A fitted model's guesses for materials that may not exist (not simulated directly):

compound  symmetry  case  method  remark  result
(11-20) Cu10GePt2Rh5 surface  R3m  -  ML-r2SCAN  -  work function φ 4.9 eV
amorphous Y73Al27 oxide  -  -  ML-r2SCAN+rVV10  a learned potential made the glass  elastic modulus 116 GPa
LaTa7Zn3PdW  Cmmm  -  ML-r2SCAN  -  rigidity modulus 55 GPa
glassy Si21.7La16.4O49.5N12.4  -  -  an ML model of a learned potential  -  dens. 4.5 g/cc
indium antimonide (In37Sb34)  P3m1  (0001) slab  ML-r2SCAN+rVV10  -  surface formation energy 0.5 J/m2
glassy arsenic-antimony-tellurium-selenium (23 at.% As, 11 at.% Sb, 42 at.% Te and 24 at.% Se)  -  -  ML-r2SCAN+D3  a learned potential made the glass  predicted gap without tail states 1.1 eV
calcium manganese tin oxide (Ca33Mn4SnO38)  R3  -  ML-r2SCAN+U  -  CBM effective mass 2.2 m_e
CaPdGe2  Cmcm  -  ML-r2SCAN  -  rigidity modulus 28 GPa
amorphous As56Ge10Se27Te7  -  -  an ML model of a learned potential  -  dens. 4.5 g/cc
(023) Zr5Si3Te surface  Cmcm  -  ML-r2SCAN  -  surface formation energy 1.5 J/m2
strontium actinium selenide (SrAc5Se8)  I-4  -  ML-r2SCAN+rVV10  -  plasma energy ħω_p 1.7 eV
glassy Si-doped Ta2O5 (21 cation % Si)  -  -  ML-r2SCAN  a learned potential made the glass  static dielectric constant ε_0 14
LaFeB  I4/mmm  (102) surface  ML-LDA  -  work function φ 3.2 eV
orthorhombic Ca2SiO4 (100)/cubic NaBr (100) stack  -  -  ML-r2SCAN+rVV10  this method failed a lab check  work of separation (WoS) 0.7 J/m2
Y2O3 (110) with a Na (110) overlayer  -  -  ML-r2SCAN+rVV10  this method failed a lab check  interfacial cleavage energy 0.6 J/m2
Rb6TeO6  P6_3/m  -  ML-HSE06  -  predicted band gap E_g 3.0 eV
ScGa2/Si (100) interface  -  -  ML-r2SCAN with HSE06 band edges  this method failed a lab check  Schottky barrier to the conduction band 0.1 eV
Zr3Os3Si2As  P-62m  -  ML-r2SCAN  -  formation energy from the elements -0.8 eV per atom
amorphous Al62Zr27Si11 oxide  -  -  ML-r2SCAN+rVV10  a learned potential made the glass  elastic modulus 137 GPa
lutetium scandium oxide (LuSc3O6)  R3  -  ML-r2SCAN  -  optical permittivity ε_opt 4.3
glassy Sn22.3Ti8.5Al3O66.2  -  -  ML-r2SCAN+rVV10  a learned potential made the glass  formation energy relative to the pure elements -2.2 eV per atom
β-Al1.25In0.5Ga0.25O3/β-Al1.25In0.25Ga0.5O3, (010) orientation, at the in-plane lattice constant of β-AlGaO3  -  -  an ML model of a dielectric-dependent hybrid + spin-orbit coupling  this method failed a lab check  barrier height for holes going from β-Al1.25In0.5Ga0.25O3 to β-Al1.25In0.25Ga0.5O3 0.0 eV
molybdenum (Mo)  -  Hf in dilute solid solution  ML-r2SCAN  -  enthalpy of solution from the pure element -0.5 eV
Ba4Ca2SnPt2O12  I4/mmm  oxygen interstitial  ML-DD-RSH-CAM  further charges may be stable  ε(1+/0) − E_v 1.1 eV